* Nb5NS4 in Immm, #71: ML-r2SCAN+rVV10 bulk elastic modulus 179 GPa
* MgTa5C6 in Im-3m, #229: ML-r2SCAN+rVV10 bulk elastic modulus 307 GPa